Learned estimates of DFT results (not first-principles results):

compound	symmetry	case	theory	E_vac − E_VBM [eV]
Mg2HfO4(2 0 -1) surface	No. 12	from the bulk band edges	ML-DFT-r2SCAN	6.19
MgHfN2	R-3m	(21-34) surface, from the bulk band edges	ML-DFT-HSE06	4.77
ordered Ge0.5Si0.5Te2(1 0 0) surface	No. 82	from the bulk band edges	ML-DFT-HSE06	5.31
MgRe2O8·H2O(0 1 0) surface	No. 2	from the bulk band edges	ML-DFT-HSE06	9.36
CuSbF5(1 0 -1) surface	No. 15	from the bulk band edges	ML-DFT-HSE06	8.44
CsV(BiO4)2	C2/m	(13-1) surface, from the bulk band edges	ML-r2SCAN+U	7.33
CrVO4(1 1 2) surface	No. 63	from the bulk band edges	ML-DFT-HSE06	8.35
Ca2Mg(CO3)3(1 1 0) surface	No. 19	from the bulk band edges	ML-DFT-r2SCAN	6.92
MgCa2BeO4(0 0 1) surface	No. 121	from the bulk band edges	ML-DFT-r2SCAN	4.13
Ga2S3(1 1 0) surface	No. 8	from the bulk band edges	ML-DFT-r2SCAN	6.24
Sc6MoO12(10-11) surface	No. 148	from the bulk band edges	ML-DFT-r2SCAN	7.26
Mg4CuS5(0 0 1) surface	No. 119	from the bulk band edges	ML-DFT-HSE06	6.78
Ni2As2O7(1 1 0) surface	No. 12	from the bulk band edges	ML-DFT-HSE06	8.78
ZrSn2O6(0 0 1) surface	No. 136	from the bulk band edges	ML-DFT-HSE06	7.33
NiZrO3(1 0 -1) surface	No. 14	from the bulk band edges	ML-DFT-r2SCAN	5.90
MnAs3O9	C2221	(512) surface, from the bulk band edges	ML-DFT-r2SCAN	8.40